Please note that all values here are machine-learned estimates of the indicated method's results, not actual calculations or measurements. Some random noise has been added.

For the work of separation (relaxed separated slabs minus the joined interface, per unit area, with the impurity on its preferred side) for a layer of CuZn(110) on a substrate of HfO2(111) (baddeleyite structure) with Cl at a coverage of 0.75 ML sandwiched between them (remark: this method failed a lab check: a work of adhesion's change between two substrates), the estimated r2SCAN+rVV10 value is 0.63 J/m².
Density functional theory with estimated r2SCAN puts the relaxed work of adhesion for andalusite-type Al2SiO5(101) covered first with a sheet density of 1.5e15 H atoms per cm² and then with Pt(111) (remark: not checked against measurements) at 0.2 J/m².
When an overlayer of K(110) on TiSi(001) (FeB structure) with O at 1.14 monolayer coverage at the buried interface (remark: this method has passed no lab check, and failed one on pairs that react) is treated with estimated r2SCAN+rVV10, the relaxed film-substrate work of separation is about 1.6 J/m2.
Checked the estimated r2SCAN relaxed adhesion energy (work per area to split the interface, minimized over which surface keeps the impurity) for the Rh(111)/rutile-type MgF2(101) interface with an amount of H equivalent to 1/3 ML (remark: not checked against measurements) and got 0.2 J/m2.
